Surrogate-model predictions

crystal & space group & system & functional & migration barrier [eV] \\
\hline
silicon carbide & P6_3mc & interstitial bismuth (Bi_i) diffusion, 4H, +3 charge state & ML-estimated DFT-r2SCAN & 2.94 \\